InGaSb (12.5% In)/InAlAs (43.75% In) heterojunction, (001) orientation, at the in-plane lattice constant of GaSb / ML-HSE06+SOC (remark: this method failed a lab check) / electron barrier from the first layer into the second -0.16 eV
GeSn (12.5% Sn)/Si₀.₄₆₈₇₅Ge₀.₄₃₇₅Sn₀.₀₉₃₇₅ heterojunction, (001) orientation, at the in-plane lattice constant of Si₀.₁₈₇₅Ge₀.₈₁₂₅ / ML-HSE06+SOC (remark: this method failed a lab check) / electron barrier from the first layer into the second -0.04 eV
InGaAs (43.75% In)/In₀.₃₇₅Al₀.₃₇₅Ga₀.₂₅As₀.₅Sb₀.₅ heterojunction, (001) orientation, at the in-plane lattice constant of InP / ML-HSE06+SOC (remark: this method failed a lab check) / electron barrier from the first layer into the second 0.67 eV
InAs0.9375Sb0.0625/AlAs0.25Sb0.75 on In0.75Al0.25As(001) / ML-HSE06+SOC (remark: this method failed a lab check) / electron barrier from the first layer into the second 1.21 eV
In₀.₃₁₂₅Ga₀.₆₈₇₅As₀.₇₅Sb₀.₂₅/Zn₀.₃₇₅Cd₀.₁₂₅Mg₀.₅Se heterojunction, (110) orientation, at the in-plane lattice constant of InP / ML-HSE06+SOC (remark: this method failed a lab check) / electron barrier from the first layer into the second 0.48 eV
GaAs/In₀.₆₈₇₅Al₀.₀₆₂₅Ga₀.₂₅P heterojunction, (001) orientation, at the in-plane lattice constant of GaAs / ML-HSE06+SOC (remark: this method failed a lab check) / electron barrier from the first layer into the second 0.04 eV
GeSn (6.25% Sn)/AlGaAs (37.5% Al) heterojunction, (001) orientation, at the in-plane lattice constant of Si₀.₆₈₇₅Ge₀.₃₁₂₅ / ML-HSE06+SOC (remark: this method failed a lab check) / electron barrier from the first layer into the second 0.17 eV
GaAsP (50% P)/In₀.₁₂₅Ga₀.₈₇₅As₀.₅₆₂₅P₀.₄₃₇₅ heterojunction, (110) orientation, at the in-plane lattice constant of GaAs₀.₅P₀.₅ / ML-HSE06+SOC (remark: this method failed a lab check) / electron barrier from the first layer into the second -0.16 eV
CdSeTe (6.25% Te)/ZnMgTe (31.25% Zn) heterojunction, (001) orientation, at the in-plane lattice constant of ZnTe / ML-HSE06+SOC (remark: this method failed a lab check) / electron barrier from the first layer into the second 1.57 eV
SiGe (50% Ge)/SiGe (12.5% Ge) heterojunction, (001) orientation, at the in-plane lattice constant of Si₀.₈₇₅Ge₀.₁₂₅ / ML-HSE06+SOC (remark: this method failed a lab check) / electron barrier from the first layer into the second -0.16 eV
ZnTe/InP0.6875Sb0.3125 on Zn0.125Cd0.875Se(001) / ML-HSE06+SOC (remark: this method failed a lab check) / electron barrier from the first layer into the second -1.19 eV
Al0.6875Ga0.3125Sb/AlAs0.25Sb0.75 on GaSb(001) / ML-HSE06+SOC (remark: this method failed a lab check) / electron barrier from the first layer into the second -0.18 eV
In0.4375Ga0.5625As/GaAs0.3125P0.6875 on GaAs(110) / ML-HSE06+SOC (remark: this method failed a lab check) / electron barrier from the first layer into the second 0.45 eV
AlAsP (25% P)/GaAsSb (56.25% Sb) heterojunction, (001) orientation, at the in-plane lattice constant of GaAs / ML-HSE06+SOC (remark: this method failed a lab check) / electron barrier from the first layer into the second 0.24 eV
AlAsSb (18.75% Sb)/ZnSTe (37.5% Te) heterojunction, (001) orientation, at the in-plane lattice constant of InP / ML-HSE06+SOC (remark: this method failed a lab check) / electron barrier from the first layer into the second -0.08 eV
HgCdSe (31.25% Hg)/ZnTe heterojunction, (110) orientation, at the in-plane lattice constant of GaSb / ML-HSE06+SOC (remark: this method failed a lab check) / electron barrier from the first layer into the second 1.68 eV